tetragonal YSi₂ (101) on an orthorhombic BaNb₂O₆ (001) substrate; ML-r²SCAN+rVV10 with HSE06 band edges (remark: this method failed a lab check); electron barrier: 0.40 eV
cubic Zn₄TeSe₃ (space group P4̄3m, no. 215); ML-r2SCAN meta-GGA; electronic permittivity by r2SCAN: 6.77
tetragonal CoBiSbO₆ (space group P4₂nm, no. 102); ML-r²SCAN+U; plasma frequency: 0.65 eV
ScGeNbO6 (space group P-31m), at 300 K; ML-r2SCAN meta-GGA; isotopically pure lattice thermal conductivity: 7.6 W/(m K)
tetragonal In₃Pt₄Sc (space group I4/mmm, no. 139); ML-r2SCAN meta-GGA; formation energy: -0.77 eV/atom
triclinic C₁₁H₁₁NO₃ (space group P1̄, no. 2); an ML model of an optimally tuned hybrid with spin-orbit coupling; predicted band gap: 4.72 eV
CaO (110)–Pd (111) interface; ML-r²SCAN+rVV10 (remark: this method failed a lab check); work of separation: 1.72 J/m²
monoclinic MgMnCaP₂(111̄) slab (space group P2₁/m, no. 11); ML-r2SCAN meta-GGA; ionization potential: 3.74 eV
triclinic RuZr₆O (space group P1̄, no. 2); ML-DFT (PBEsol); resistivity at 300 K: 75 μΩ cm
orthorhombic phosphorus (space group Cmce, no. 64), gallium dissolved at low concentration; ML-r²SCAN+rVV10; heat of solution from its element: 0.54 eV
hexagonal Ga₁₂O₁₇(101̄1) slab (space group P6₃/mmc, no. 194), from the bulk band edges; ML-r2SCAN meta-GGA; ionization potential: 6.66 eV
amorphous Si₀.₉₅Ca₀.₀₅OxNy (N/(N+O) = 0.59); ML-r²SCAN+rVV10 (remark: a learned potential made the glass); Young's modulus: 174 GPa